Machine-learning estimates for materials that may not exist.

ML-r²SCAN with HSE06's shift predicts that amorphous Te0.45Sb0.34S0.21 (remark: a learned potential made the glass; this method failed a lab check) has a predicted Tauc gap of 0.82 eV. ML-r²SCAN+rVV10 gives Ir(111) on a WSi2(101) substrate (remark: this method failed a lab check) a work of separation of 4.60 J/m². ML-r²SCAN with HSE06 band edges gives VPt on top of Si(110), with interfacial Ag (remark: this method failed a lab check) an electron barrier of 0.65 eV. ML-r²SCAN+rVV10 gives amorphous Si0.44Zn0.21Ti0.18Al0.17O1.7 (remark: a learned potential made the glass) a formation energy of -2.83 eV/atom. ML-r2SCAN gives the interchange of one Fe atom and one Co atom in tetragonal Fe5Co3 (P4/mbm) (charge: 0) an energy to exchange two nearby atoms of 0.32 eV. ML-r2SCAN predicts that SrPt6Au6 (Immm) has a predicted band gap of 0.00 eV. ML-r2SCAN gives crystalline Ti3WN4 on amorphous SiO2 (remark: a learned potential made the glass; this method failed a lab check) an effective work function of 3.50 eV. ML-r2SCAN gives the (001) orthorhombic Hf3Ni4Ga4 surface (Immm) a surface energy of 1.95 J/m2. ML-r²SCAN+rVV10 predicts that triclinic C22H16N6O10Zn (P-1) has a predicted band gap of 2.39 eV. ML-r²SCAN+rVV10 gives Al(001) on Sr-ended SrSnO3(010) (orthorhombic perovskite structure) (remark: this method failed a lab check) a work of separation of 1.07 J/m². ML-r²SCAN+U predicts that monoclinic SrLaAlS4 (Cc) has a predicted band gap of 2.80 eV. ML-r²SCAN+rVV10 predicts that the (321) tetragonal calcium superoxide surface (I41/amd) has a surface energy of 0.41 J/m2. ML-r²SCAN+rVV10 gives Ga5Pd5F23 (P-1) a mean electron mass of 10.6 m_e. ML-r²SCAN with HSE06 band edges predicts that TiIr3 on AlGaSb2(001) (remark: this method failed a lab check) has an electron barrier of 0.58 eV. ML-r2SCAN predicts that a dilute Ba solute in Fe (P63/mmc) has a heat of solution from its element of 5.66 eV. ML-r²SCAN+rVV10 predicts that a Pt3Sn(111) contact to SnS monolayer has a unrelaxed work of separation of 1.67 J/m². ML-r²SCAN+rVV10 predicts that the interchange of one Ti atom and one S atom in orthorhombic ZrTi2S (Cmcm) (charge: 0) has an energy to exchange two nearby atoms of 3.21 eV. ML-r²SCAN+rVV10 with HSE06 band edges predicts that a K vacancy defect in monoclinic ordered K1.5Na1.5P (P2/m) (remark: further charges may be stable) has a transition level above valence band (0/-1) of 0.34 eV. ML-r²SCAN+rVV10 gives K2Se3 (Cmc21) (at 300 K) an isotopically pure lattice thermal conductivity of 0.89 W/(m K). ML-r2SCAN gives amorphous B0.48Co0.27Fe0.25 (remark: a learned potential made the glass) a formation energy of -0.04 eV/atom. ML-r²SCAN and HSE06 gives hexagonal La3MnAlTe7 (P63) a static permittivity of 18.0. an ML model of the study of a defect (r²SCAN+rVV10, against HSE06's band edges) predicts that a substitutional Li impurity at the Ca site in monoclinic Ca4PCl5 (P21/m) (remark: further charges may be stable) has a defect's formation energy in mid-gap, under the growth that favours it of 0.46 eV. ML-r2SCAN gives Mg3Al in contact with a-Al2O3, interfacial oxygen 7 nm⁻² (remark: a learned potential made the glass; this method failed a lab check) an effective work function of 3.29 eV. ML-r2SCAN predicts that tetragonal Hf4SeGa (P4/mcc) has an energy of formation of -0.69 eV/atom.